Compound & Space group & System & Functional & Remark & Result \\
\hline
SiGe (Ge fraction 0.90625)/GaP heterojunction grown on Ge(001) & - & - & ML-HSE06 + SOC & this method failed a lab check & band offset CBM(second layer) − CBM(first layer) -0.1 eV \\
Cs2SiRh2Se7S2 & Cmm2 & - & ML-r²SCAN+rVV10 & - & compression modulus 25 GPa \\
melt-quenched amorphous Zn0.48In0.33Al0.19O1.26 & - & - & ML-r²SCAN+rVV10 & a learned potential made the glass & mass density ρm 5.6 g cm⁻³ \\
rhombohedral NdBi6O12 & R-3, #148 & (11-26) surface & ML-r2SCAN & - & vacuum work function 5.2 eV \\